About these data: all values are estimated by a machine-learned model of the named method and are neither calculated nor measured. Some random noise has been added.

The ML-predicted r2SCAN data give the segregation energy (final minus initial energy as the dopant leaves the semiconductor interior for the best interface site) for one Ge atom in place of a host Si atom where Y2In (relaxed from COD 1539401) meets silicon(100) (remark: an idealized interface) as -0.3 eV.
The ML-predicted r2SCAN prediction for the segregation energy per atom (most stable interface position minus a position inside the semiconductor) of an extra F atom between lattice sites at the silicon(111) face beneath a layer of TaNi2 (relaxed from COD 1522278) (remark: an idealized interface) is about -1.2 eV.
Evaluating the complex binding energy (positive means attraction) for neutral defects for a defect pair of an Al substitutional on Si and a Cd substitutional on Hf (Al(Si)–Cd(Hf)) in HfSiO4 (I41/amd) with ML-predicted HSE06 gives about -0.2 eV.
Estimated bulk-to-interface segregation energy for substitutional Ge at the interface between Zr5Si3 and silicon(111) (remark: an idealized interface) (ML-predicted r2SCAN): -0.19 eV.
Next is Cr on Ge's site next to interstitial N in diamond-cubic Ge (Fd-3m), where ML-predicted HSE06 puts the binding energy (positive if they attract) (between neutral defects) at 2.87 eV.
Method: ML-predicted HSE06; property: binding energy (positive if they attract) (between neutral defects); structure: the selenium–scandium complex (Se_S–Sc_i) in tungstenite (WS2) (P63/mmc); value: about 0.1 eV.
Within ML-predicted HSE06, the binding energy (neutral pair from neutral constituents, > 0 is attractive) for a Sc-on-Al substitution complexed with a Ge-on-Al substitution in zinc-blende AlAs comes to 0.14 eV.
Next is an interstitial F atom trapped by a vacant site bordered by three Sb in substitutional positions in germanium, where ML-predicted HSE06 puts the sequential binding energy (energy with which the preformed neutral cluster holds one further neutral interstitial) at 1.8 eV.
The ML-predicted HSE06 pair binding energy (energy cost of separating the pair) for neutral defects for Ag replacing Si adjacent to Zn at an interstitial site in sinoite (disilicon dinitride oxide) is 7.3 eV.
Estimated impurity-modified work of separation for calcium(001) bonded to Hf-ended hafnium diboride (0001) with Cl at a coverage of 1 ML in between (remark: this method has passed no lab check, and failed one on pairs that react) (ML-predicted r²SCAN+rVV10): 1.4 J/m2.
The ML-predicted r²SCAN+rVV10 work of separation after relaxation for the lanthanum(001)-on-yttrium fluoride (010) interface carrying 0.67 ML of O (remark: this method failed a lab check: a work of adhesion's change between two substrates) is 0.75 J/m2.
The ML-predicted HSE06 E_bind (energy cost of separating the pair) for neutral defects for S replacing O next to W replacing Sc (SO–WSc) in C-type Sc2O3 is 0.84 eV.
Checked the ML-predicted r2SCAN segregation energy (final minus initial energy as the dopant leaves the semiconductor interior for the best interface site) for substitutional Ga on the Si site where Au3Zn (relaxed from COD 1510522) meets silicon(111) (remark: an idealized interface) and got about -0.8 eV.
Turning to a copper interstitial adjacent to gold substituting for hafnium in monoclinic HfO2, the ML-predicted HSE06 binding energy of the complex for neutral pair from neutral constituents (> 0 is attractive) amounts to 4.5 eV.
For the binding energy (positive if they attract) (between neutral defects) of Ni on Ge's site next to vanadium on Ge's site in zinc-blende SiGe (F-43m, an ordered alloy), ML-predicted HSE06 yields 1.3 eV.
Applied to substitutional C on the Si site at the junction of lithium and silicon(111) (remark: an idealized interface), ML-predicted r2SCAN gives the minimum segregation energy (interface minus semiconductor interior, at the most favourable site) as -0.7 eV.
The ML-predicted r2SCAN value of the segregation energy per atom (most stable interface position minus a position inside the semiconductor) for the Ag_i defect at an interface site in the lanthanum (fcc)/silicon(100) stack (remark: an idealized interface) is about -2.6 eV.
